Estimates for ideal, clean interfaces

We ran ML-estimated r2SCAN+rVV10 on orthorhombic Ni2Si (001) grown on orthorhombic CaAg (111) and found that its ideal work of separation is 2.53 J/m2.

When TaN (11-20) (P-6m2) grown on cubic Cu3TaSe4 (110) is calculated with ML-estimated r2SCAN+rVV10 (remark: this method failed a lab check: work of separation), the ideal work of separation is 1.56 J/m2.

We ran ML-estimated r2SCAN+rVV10 on CrVO4-type InVO4 (001) grown on rhombohedral B6P (10-11) and found that its ideal work of separation is 3.1 J/m2.

When Fm-3m Ni(111) on P63/mmc ZrNi3(0001) is calculated with ML-estimated r2SCAN+rVV10, the ideal work of separation is 4.29 J/m2.

When cubic AlP (110) grown on hexagonal CuScO2 (11-20) is calculated with ML-estimated r2SCAN+rVV10, the ideal work of separation is 1.31 J/m2.

We ran ML-estimated r2SCAN+rVV10 on cubic ScSe (100) grown on orthorhombic Ir2Si (001) and found that its ideal work of separation is 2.86 J/m2.

We ran ML-estimated r2SCAN+rVV10 on Fm-3m Pt(100) on Fm-3m CeO2(110) (remark: this method failed a lab check: work of separation) and found that its ideal work of separation is 1.72 J/m2.

When hexagonal AlN (10-10) grown on hexagonal BaNiO3 (10-10) is calculated with ML-estimated r2SCAN+rVV10, the ideal work of separation is 0.87 J/m2.

When tetragonal CdZnTe2 (001) [zincblende (100)] grown on tetragonal CdSnAs2 (100) is calculated with ML-estimated r2SCAN+rVV10, the ideal work of separation is 0.44 J/m2.

When L12 NbRh3 (110) grown on hexagonal Ho (10-10) is calculated with ML-estimated r2SCAN+rVV10, the ideal work of separation is 4.51 J/m2.

When Cd(0001) on MgF2(110) (rutile structure) is calculated with ML-estimated r2SCAN+rVV10 (remark: this method failed a lab check: a work of adhesion's change between two substrates), the ideal work of separation is 0.35 J/m2.

We ran ML-estimated r2SCAN+rVV10 on face-centered cubic Al (100) grown on α-CaF2 (111) (remark: this method failed a lab check: work of separation) and found that its ideal work of separation is 0.32 J/m2.

We ran ML-estimated r2SCAN+rVV10 on monoclinic TiO (20-1) grown on orthorhombic YGe (010) and found that its ideal work of separation is 2.36 J/m2.

When tetragonal Sr2TiO4 (001) grown on cubic GaAs (100) is calculated with ML-estimated r2SCAN+rVV10, the ideal work of separation is 1.18 J/m2.

We ran ML-estimated r2SCAN+rVV10 on 413 MAX phase AlTi4N3 (0001) grown on hexagonal Ta3AlC2 (0001) and found that its ideal work of separation is 5.85 J/m2.

When Pb(001) on TiB(210) (FeB structure) is calculated with ML-estimated r2SCAN+rVV10 (remark: this method has passed no lab check, and failed one on pairs that react), the ideal work of separation is 1.84 J/m2.